ML estimates for possibly hypothetical materials:

With ML-r2SCAN+U, we obtain for W2BiCaO6 (R-3) a vibrational free energy (50 K) of 58.6 meV/atom.